Estimated by a model fitted to DFT

- Pnma Ni3B(011) on P63/mmc Er(0001): ML-r²SCAN+rVV10 separation work 4.3 J m⁻²
- Zr2InN(0001) [P6_3/mmc]/AuSn(0001) [P6_3/mmc] interface: ML-r²SCAN+rVV10 separation work 3.48 J m⁻²